Approximate values from a learned model for materials that may not exist

Task: estimate the ML-r2SCAN+rVV10 result for the cesium rubidium bromide CsRb2Br3 [P-3m1].
Answer: hole effective mass mp* 4.1 mₑ

Task: estimate the ML-r2SCAN+rVV10 result for Ac16H18Cl2N2O10Pt [P-1].
Answer: hole effective mass mp* 3.8 mₑ

Task: estimate the ML-DFT-r2SCAN result for the calcium titanium tungsten oxide CaTiWO6 [P-31c].
Answer: hole effective mass mp* 3.6 mₑ

Q: What does ML-DFT-r2SCAN give for Na2CuW2O8 [P-1]?
A: The hole effective mass mp* is 7.6 mₑ.

Task: estimate the ML-DFT-r2SCAN result for CsLaP4O12 [P21].
Answer: hole effective mass mp* 19.0 mₑ

Q: What does ML-DFT-r2SCAN give for Cu4MoO5 [P42nm]?
A: The hole effective mass mp* is 3.4 mₑ.

Q: What does ML-DFT-r2SCAN give for GeSi7C8 [P21/c]?
A: The hole effective mass mp* is 0.89 mₑ.

Task: estimate the ML-DFT-r2SCAN result for the potassium sodium lead oxide KNa7Pb2O7 [P21/c].
Answer: hole effective mass mp* 12.4 mₑ

Task: estimate the ML-r2SCAN+rVV10 result for the rubidium protactinium neptunium selenide Rb2PaNp2Se6 [P1].
Answer: hole effective mass mp* 17.7 mₑ

Q: What does ML-r2SCAN+rVV10 give for GeV2O7 [Pnma]?
A: The hole effective mass mp* is 4.5 mₑ.

Task: estimate the ML-r2SCAN+U result for the potassium barium vanadium fluoride KBaVF6 [P3m1].
Answer: hole effective mass mp* 29.2 mₑ

Q: What does ML-DFT-r2SCAN give for Na2YScPt2S8 [Imma]?
A: The hole effective mass mp* is 1.45 mₑ.

Task: estimate the ML-DFT-r2SCAN result for SrBe(OH)4 [I41/acd].
Answer: hole effective mass mp* 4.1 mₑ

Q: What does ML-r2SCAN+rVV10 give for the lanthanum strontium tin iodide LaSrSnI [R-3m]?
A: The hole effective mass mp* is 2.42 mₑ.

Q: What does ML-r2SCAN+rVV10 give for Si14H12Pt6S3 [C2/c]?
A: The hole effective mass mp* is 0.99 mₑ.

Task: estimate the ML-DFT-r2SCAN result for NaPd2O3 [R-3m].
Answer: hole effective mass mp* 2.45 mₑ

Task: estimate the ML-DFT-r2SCAN result for the palladium gold tin oxide PdAuSnO6 [C2/c].
Answer: hole effective mass mp* 2.79 mₑ

Q: What does ML-DFT-r2SCAN give for Ni7Lu4H2I2O17 [C2/m]?
A: The hole effective mass mp* is 5.7 mₑ.

Q: What does ML-DFT-r2SCAN give for CdCaCs5H2F7 [P1]?
A: The hole effective mass mp* is 7.3 mₑ.

Task: estimate the ML-HSE06 with spin-orbit coupling where it matters, averaged at 300 K, over all directions result for the strontium scandium cadmium sulfide Sr3Sc2Cd6S13 [P3] (carriers: holes).
Answer: avg. mh* at the HSE06 level 2.11 mₑ

Task: estimate the ML-r2SCAN+rVV10 result for Cs5SbO [Immm].
Answer: hole effective mass mp* 1.02 mₑ

Q: What does ML-r2SCAN+rVV10 give for Mn2Ca2Sb2O [P21]?
A: The hole effective mass mp* is 0.68 mₑ.

Q: What does ML-DFT-r2SCAN give for Rb3EuAs2O8 [P-3m1]?
A: The hole effective mass mp* is 8.7 mₑ.

Task: estimate the ML-r2SCAN+rVV10 result for K2MoO2F4·H2O [P212121].
Answer: hole effective mass mp* 26.8 mₑ

Q: What does ML-DFT-r2SCAN give for Na2GaReN4 [I212121]?
A: The hole effective mass mp* is 2.61 mₑ.

Task: estimate the ML-DFT-r2SCAN result for MgTeO4 [Cmmm].
Answer: hole effective mass mp* 1.75 mₑ

Task: estimate the ML-r2SCAN+U result for Mo2GaMgCaF11 [C2/c].
Answer: hole effective mass mp* 11.0 mₑ

Q: What does ML-r2SCAN+U give for the manganese vanadium oxide MnV4O10 [Amm2]?
A: The hole effective mass mp* is 5.0 mₑ.

Q: What does ML-r2SCAN+rVV10 give for the calcium bismuth scandium oxide Ca16Bi31ScO64 [Cm]?
A: The hole effective mass mp* is 2.63 mₑ.

Q: What does ML-DFT-r2SCAN give for Ca3Al3TaSi2O14 [P321]?
A: The hole effective mass mp* is 5.6 mₑ.

Task: estimate the ML-r2SCAN+rVV10 result for the potassium copper protactinium sulfide KCuPaS3 [Pmm2].
Answer: hole effective mass mp* 20.5 mₑ

Task: estimate the ML-DFT-r2SCAN result for Sr7AsB6O18 [R-3].
Answer: hole effective mass mp* 23.1 mₑ